Surrogate-model predictions

* tetragonal SrTiO3 in I4/mcm, Ge on Ti's site next to interstitial Co: ML-HSE06 (remark: shallow levels aren't counted) (+/0) charge transition level above the VBM 3.35 eV
* monoclinic ZrO2 in P21/c, Re on Zr's site next to interstitial H: surrogate HSE06 (remark: shallow levels aren't counted) (0/-) charge transition level above the VBM 4.04 eV
* m-HfO2, La_Hf-Br_O complex: ML-estimated HSE06 pairing energy (energy cost of separating the pair) for Fermi energy at the conduction band edge 0.45 eV
* zinc-blende GaAs, Sb_Ga-As_Ga complex: ML-predicted HSE06 (remark: shallow levels aren't counted) (+/0) charge transition level below the CBM 0.02 eV
* zircon-type ZrSiO4, Cd_Zr-As_Si complex: ML-HSE06 pairing energy (energy cost of separating the pair) for As_Si^- + Cd_Zr^2- -> (As_Si-Cd_Zr)^3- -0.36 eV
* zinc-blende ZnTe, F_i-Zn_Te complex: ML-HSE06 (remark: shallow levels aren't counted) (+/0) charge transition level above the VBM 1.37 eV
* β-Si3N4, Mg_Si-C_N complex: ML-predicted HSE06 pairing energy (energy cost of separating the pair) for C_N^0 + Mg_Si^- -> (C_N-Mg_Si)^- 0.97 eV
* C in Fd-3m, I on C's site next to interstitial F: surrogate HSE06 (remark: shallow levels aren't counted) (0/-) charge transition level above the VBM 4.73 eV
* tetragonal GeO2, Ti_Ge-K_Ge complex: surrogate HSE06 pairing energy (energy cost of separating the pair) for K_Ge^+ + Ti_Ge^0 -> (K_Ge-Ti_Ge)^+ 0.39 eV
* diamond cubic Si in Fd-3m, Cu_i-P_Si complex: ML-estimated HSE06 pairing energy (energy cost of separating the pair) for P_Si^+ + Cu_i^+ -> (P_Si-Cu_i)^2+ -0.46 eV
* rhombohedral perovskite LaAlO3, V_La-Sn_La complex: surrogate HSE06 pairing energy (energy cost of separating the pair) for Fermi energy at the conduction band edge -0.19 eV
* alpha-quartz SiO2, Cr_i-Zn_Si complex: surrogate HSE06 (remark: shallow levels aren't counted) (0/-) charge transition level above the VBM 3.46 eV
* cubic AlAs, Cu_i-Ge_Al complex: ML-predicted HSE06 pairing energy (energy cost of separating the pair) for Ge_Al^+ + Cu_i^+ -> (Ge_Al-Cu_i)^2+ -0.34 eV
* zinc-blende SiGe in F-43m, O on Ge's site next to interstitial F, an ordered alloy: estimated HSE06 (remark: shallow levels aren't counted) (+/0) charge transition level above the VBM 0.85 eV
* theta-Al2O3, S_O-Mg_Al complex: ML-predicted HSE06 pairing energy (energy cost of separating the pair) for Mg_Al^- + S_O^0 -> (Mg_Al-S_O)^- 0.09 eV
* tetragonal rutile SnO2, Co_i-Y_Sn complex: ML-HSE06 pairing energy (energy cost of separating the pair) for Fermi energy at mid-gap 1.25 eV
* monoclinic HfZrO4 in Pc, V_Hf-In_Zr complex, chemically ordered alloy: ML-estimated HSE06 (remark: shallow levels aren't counted) (3-/5-) charge transition level above the VBM 2.16 eV
* 4H-SiC in P63mc, diffusion of interstitial Ta, charge state +3: ML-r²SCAN migration barrier 2.02 eV
* wurtzite ZnO, N_i-Y_Zn complex: ML-predicted HSE06 pairing energy (energy cost of separating the pair) for Y_Zn^+ + N_i^0 -> (Y_Zn-N_i)^+ 0.34 eV
* BN in F-43m, Na on B's site next to interstitial N: surrogate HSE06 pairing energy (energy cost of separating the pair) for Fermi energy at the conduction band edge -0.78 eV
* cubic CaF2, Y_Ca-Li_Ca complex: surrogate HSE06 pairing energy (energy cost of separating the pair) for Fermi energy at mid-gap 0.61 eV
* B1 MgO, K_Mg-C_O complex: ML-predicted HSE06 pairing energy (energy cost of separating the pair) for C_O^2- + K_Mg^- -> (C_O-K_Mg)^3- -0.87 eV
* zinc-blende InP in F-43m, Ga on In's site next to O on P's site: surrogate HSE06 (remark: shallow levels aren't counted) (0/-) charge transition level above the VBM 1.3 eV
* wurtzite GaN in P63mc, As on Ga's site next to As on Ga's site: surrogate HSE06 pairing energy (energy cost of separating the pair) for neutral pair from neutral constituents 0.59 eV